Properties predicted by machine learning for known or invented materials (not first-principles results):

Cd$_9$As$_4$P$_2$ in #206 | ML-r2SCAN | T$_{Debye}$ 222 K